Values estimated by a neural network for real and hypothetical materials.

With ML-r2SCAN with HSE06 band edges, we obtain for FeCo2Ga/Si(100) (remark: this method failed a lab check) an electron barrier of 0.52 eV.
Calculations on ErS/ZnO(0001) with ML-r2SCAN with HSE06 band edges (remark: this method failed a lab check; 4f levels left out) yield an electron barrier of -0.29 eV.
Calculations on Ti2Cu3/Si(111) with ML-r2SCAN with HSE06 band edges (remark: this method failed a lab check) yield an electron barrier of 0.33 eV.
Calculations on CrGe on AlGaN2(000-1) with ML-r2SCAN with HSE06 band edges (remark: this method failed a lab check) yield an electron barrier of 1.54 eV.